These calculated values have been blurred a little, so none is exact.

In this work, the p-SBH for Ru2B3 on 4H-SiC(0001) (remark: this method failed its lab check) at the approximate r2SCAN with HSE06 band edges level is 2.75 eV.
The table lists the approximate DFT-HSE06 donor ionization energy (+1/0) for the vacancy-O pair (V_Si–O_C) in 4H-carborundum (P63mc) as 2.17 eV.
With the approximate DFT-HSE06 functional, the impurity energy at the interface relative to the Si interior for Se substituting for Ge or Si at the Si/Si0.75Ge0.25(001) interface (impurity sheet density 1.66×10¹⁴ cm⁻²) (remark: the alloy is an ordered stand-in) works out to about -0.1 eV.
Question: For the interface between InAs and the GaSb(001) substrate, what is the valence band lineup (InAs measured from GaSb) in approximate DFT-HSE06? Answer: about -0.28 eV.
Our approximate r2SCAN with hybrid band edges estimate of the conduction band lineup (Si0.9Lu0.1O1.95 measured from GaN) for amorphous Si0.9Lu0.1O1.95 on GaN (remark: a learned potential made the glass; this method failed a lab check: barrier for electrons) is 4.27 eV.
